{"compound": "film of niobium dihydride on 6H-SiC(0001̄)", "method": "ML-r2SCAN with HSE06 band edges", "remark": "this method failed a lab check", "Schottky barrier to the conduction band [eV]": 0.99}
{"compound": "CaNi₇Pt₅₆", "space_group": "Fm3̄m", "method": "ML-r2SCAN", "predicted band-gap energy [eV]": 0.00}
{"compound": "film of Cu₃Au(111) on gallium oxide (010) (β-gallia type)", "method": "ML-r2SCAN+rVV10", "remark": "this method failed a lab check", "work of separation (WoS) [J m⁻²]": 1.58}
{"compound": "ZnAlF₅·2H₂O", "space_group": "Imma", "method": "ML-r2SCAN", "static relative permittivity": 6.27}